Calculated results with some random noise added

Task: estimate the approximate HSE06 result for a defect pair of antisite silicon on the carbon sublattice and a gallium dopant on a silicon site in 4H-SiC (remark: Ga_Si–Si_C(+5) can rearrange into a lower defect; Ga_Si–Si_C(+5) may not be converged; Ga_Si–Si_C can rearrange into a lower defect).
Answer: binding energy (positive if they attract) (Ga_Si(0) + Si_C(+1) + 4 h⁺ → Ga_Si–Si_C(+5)) 1.84 eV

Task: estimate the approximate HSE06 result for a defect pair of an arsenic dopant on a silicon site and an aluminum dopant on a silicon site in α-quartz SiO2 [No. 154].
Answer: transition level above valence band (0/-2) 5.15 eV

Q: What does approximate HSE06 give for C on O's site next to C on O's site in monoclinic HfO2 [P21/c] (remark: a level of C_O–C_O may be missing)?
A: The binding energy (positive if they attract) (Fermi level at the conduction band's bottom) is -0.88 eV.

Task: estimate the approximate HSE06 result for a defect pair of a strontium dopant on a hafnium site and a gallium dopant on a hafnium site in HfZrO4 [No. 7] (an ordered alloy) (remark: the host may rearrange around Ga_Hf–Sr_Hf(0); the host may rearrange around Ga_Hf–Sr_Hf(-1)).
Answer: transition level above valence band (0/-1) 0.34 eV

Task: estimate the approximate HSE06 result for C on S's site next to Ta on Mo's site in 2H-MoS2 [P63/mmc].
Answer: binding energy (positive if they attract) (C_S(0) + Ta_Mo(-1) → C_S–Ta_Mo(-1)) -0.77 eV

Q: What does approximate HSE06 give for arsenic interstitial migration in Si (q = +1) (remark: In r2SCAN a form with the displaced host atom further from the guest, or the host further rearranged, lies up to 0.1 eV below the lowest compact form)?
A: The migration barrier (in all three dimensions) is 0.16 eV.

Q: What does approximate HSE06 give for a defect pair of a missing oxygen atom and a silver dopant on a zinc site in ZnO?
A: The binding energy (positive if they attract) (Fermi level at mid-gap) is 1.85 eV.

Task: estimate the approximate HSE06 result for a defect pair of antisite silicon on the hafnium sublattice and a nitrogen dopant on an oxygen site in hafnon (HfSiO4).
Answer: binding energy (positive if they attract) (between neutral defects) 0.81 eV

Task: estimate the approximate HSE06 result for an arsenic–aluminum divacancy in AlAs (remark: v_Al can rearrange into a lower defect).
Answer: binding energy (positive if they attract) (v_Al(0) + v_As(+2) → v_Al–v_As(+2)) 2.43 eV

Q: What does approximate HSE06 give for N on O's site next to a vacancy of In in InGaZnO4 [P2/m] (an ordered alloy) (remark: N_O–v_In(+2) may not be converged)?
A: The transition level above valence band (+2/+1) is 2.2 eV.

Q: What does approximate HSE06 give for a defect pair of interstitial hydrogen and a titanium dopant on an aluminum site in α-Al2O3 [No. 167]?
A: The binding energy (positive if they attract) (between neutral defects) is 2.05 eV.

Q: What does approximate r2SCAN give for chlorine interstitial migration in ordered zinc-blende InGaAs2 (q = +1)?
A: The migration barrier (within the (0 0 1) plane) is 1.33 eV.

Task: estimate the approximate HSE06 result for a defect pair of an indium dopant on a gallium site and a carbon dopant on a gallium site in GaN.
Answer: binding energy (positive if they attract) (Fermi level at the conduction band's bottom) 0.62 eV

Task: estimate the approximate HSE06 result for vacancy-mediated fluorine diffusion on the oxygen sublattice in monoclinic ZrO2 (q = +3) (remark: The guest and the vacancy have formal charges of one sign, so they may repel, and be kept together only by the definition).
Answer: migration barrier (within the (1 0 0) plane) 1.52 eV

Task: estimate the approximate HSE06 result for iron interstitial migration in orthorhombic YF3 (q = 0, unpaired electrons: 2) (remark: The lowest form's or the saddle's largest moves, in the smaller cell and then in HSE06, add up to over 0.8 Å, so HSE06's value is less sure).
Answer: migration barrier (along [0 1 0]) 0.06 eV

Q: What does approximate HSE06 give for a defect pair of a missing nitrogen atom and an oxygen dopant on a nitrogen site in AlN (remark: O_N–v_N(+4) may not be converged)?
A: The transition level below conduction band (+4/+2) is 5.15 eV.

Q: What does approximate HSE06 give for As on B's site next to a vacancy of B in cubic BAs [F-43m]?
A: The binding energy (positive if they attract) (As_B(+1) + v_B(-2) → As_B–v_B(-1)) is 2.64 eV.

Task: estimate the approximate r2SCAN result for cobalt interstitial migration in tetragonal SrTiO3 (q = +3, unpaired electrons: 2) (remark: If the spin changes on the way, to 4 unpaired electrons, the barrier in HSE06 could be as low as 1.76 eV).
Answer: migration barrier (in all three dimensions) 1.85 eV

Task: estimate the approximate HSE06 result for a defect pair of a zinc dopant on an indium site and a nitrogen dopant on an oxygen site in bixbyite In2O3 [No. 206].
Answer: binding energy (positive if they attract) (Fermi level at the conduction band's bottom) -0.45 eV

Q: What does approximate HSE06 give for a defect pair of a native fluorine interstitial and a missing calcium atom in fluorite CaF2?
A: The binding energy (positive if they attract) (v_Ca(-1) + F_i(0) → v_Ca–F_i(-1)) is 1.2 eV.

Task: estimate the approximate HSE06 result for a defect pair of a nitrogen dopant on a phosphorus site and a magnesium dopant on an indium site in InP.
Answer: binding energy (positive if they attract) (between neutral defects) 0.75 eV

Task: estimate the approximate HSE06 result for a defect pair of a missing nitrogen atom and antisite silicon on the nitrogen sublattice in β-Si3N4 [No. 176].
Answer: binding energy (positive if they attract) (Si_N(+2) + v_N(+1) → Si_N–v_N(+3)) -0.13 eV

Q: What does approximate HSE06 give for a defect pair of a zirconium dopant on a gallium site and a nitrogen dopant on an oxygen site in monoclinic Ga2O3?
A: The binding energy (positive if they attract) (Fermi level at mid-gap) is -0.16 eV.

Task: estimate the approximate HSE06 result for Hf on Al's site next to Mg on Al's site in rhombohedral LaAlO3 [R-3c].
Answer: binding energy (positive if they attract) (Hf_Al(+1) + Mg_Al(-1) → Hf_Al–Mg_Al(0)) -0.14 eV